Machine-learning estimates, not calculations

With ML-estimated r2SCAN+rVV10, we obtain for a L12 ScRh3 (100)/kesterite Cu2ZnSnS4 (100) junction (remark: this method failed a lab check: work of separation) a work of separation of 2.86 J/m².